ML estimates for known or invented materials

Calculations on Cu1 Rb1 Te2 Zn1 in I-4m2 with ML-r2SCAN+rVV10 yield a transverse sound speed of 1.7 km/s.
With ML-r2SCAN, we obtain for O5 Sr1 Tm2 Zn1 in P-1 a transverse sound speed of 2.9 km/s.